Learned estimates of DFT results for materials that may not exist (not calculations)

Compound; Symmetry; System; Theory; Valence band maximum below the vacuum level [eV]
silver lanthanum molybdate (LaAgMo₂O₈); C2/m; (11-1)-oriented surface, from the bulk band edges; ML-r2SCAN; 7.04
Ga₄CdAs₄Se; R3m; (11-20)-oriented surface, from the bulk band edges; ML-r2SCAN; 5.16
YNb3O6; Cmc21; (131) surface, from the bulk band edges; ML-r2SCAN; 3.85
Ca₃GeO; P-3; (0001)-oriented surface, from the bulk band edges; ML-HSE06; 2.56
Ni₃Sb₄O₆F₆; I-43m; (100)-oriented surface, from the bulk band edges; ML-HSE06; 7.61
Mg₃CaGe₂S₈; P2₁2₁2₁; (011)-oriented surface, from the bulk band edges; ML-HSE06; 6.80
In₄KSi₃Sb₃P₄; Cm; (001)-oriented surface, from the bulk band edges; ML-HSE06; 2.75
SrCdO₂; P-42₁m; (101)-oriented surface, from the bulk band edges; ML-r2SCAN+U; 4.51
Th₂FeSe₅; C2/c; (31-3)-oriented surface, from the bulk band edges; ML-HSE06; 5.61
SnLaBSeO₃; P1; (011)-oriented surface, from the bulk band edges; ML-r2SCAN; 5.05
Fr2NaCo(CN)6; P21/c; (010) surface, from the bulk band edges; ML-HSE06; 8.88
LuSc2AlO6; Cmcm; (010) surface, from the bulk band edges; ML-HSE06; 7.79